Surrogate-model predictions

1. monoclinic ZrO2, Be on Zr's site next to Y on Zr's site: ML-predicted HSE06 binding energy for all-neutral constituents 1.47 eV
2. HfZrO4 (Pc), vacancy of Hf next to interstitial O, an ordered alloy: ML-predicted HSE06 fixed-charge binding energy (q = 0) 2.2 eV
3. SiGe, ordered as zinc blende (the real alloy is random), Sb in place of one Si atom paired with a H interstitial: ML-predicted HSE06 binding energy for E_F pinned at mid-gap 0.55 eV
4. diamond cubic Si (Fd-3m), one In atom in place of a host Si atom with an extra Cl atom between lattice sites as its nearest neighbour: estimated HSE06 binding energy (attraction positive) for In_Si(-1) + Cl_i(+1) → In_Si–Cl_i(0) 0.73 eV
5. monoclinic HfO2, Ca_Hf-Mn_Hf pair: ML-predicted HSE06 binding energy when E_F lies at the conduction band's bottom -1.19 eV
6. zinc-blende GaP (F-43m), Si on Ga's site next to interstitial vanadium (V, which isn't a vacancy): ML-HSE06 binding energy Eb (positive means attraction) for neutral defects 0.42 eV
7. sapphire (Al2O3), nearest-neighbor pair of an antimony atom occupying an aluminum site and an iron atom occupying an aluminum site: ML-predicted HSE06 defect-pair binding energy for Fe_Al(-1) + Sb_Al(0) → Fe_Al–Sb_Al(-1) 0.36 eV
8. fluorite CaF2, complex of Ga substituting for Ca and a Na interstitial: ML-predicted HSE06 binding energy (positive if they attract) (Fermi level at mid-gap) -0.05 eV
9. 4H-SiC (P63mc), complex of substitutional B on the C sublattice and S in place of one Si atom: ML-estimated HSE06 binding energy (positive if they attract) (Fermi level at mid-gap) 2.18 eV
10. wurtzite AlN (P63mc), extra O atom between lattice sites as a nearest neighbour of the Ag-on-Al substitution: ML-HSE06 binding energy (positive if they attract) (Ag_Al(-2) + O_i(-2) → Ag_Al–O_i(-4)) -1.16 eV
11. wurtzite GaN, nearest-neighbour pair of Ge occupying one Ga site and interstitial Ni: surrogate HSE06 binding energy (Fermi level at the conduction band's bottom) 0.04 eV
12. litharge-type SnO, first-neighbour pair formed by interstitial Na and an extra Cu atom between lattice sites: ML-estimated HSE06 binding energy of the neutral pair -0.05 eV